# Output of a DFT surrogate for possibly hypothetical materials (not first-principles results)

In6Al2Pu2Rb (P2/m); ML-r2SCAN; cohesive energy per atom 2.9 eV per atom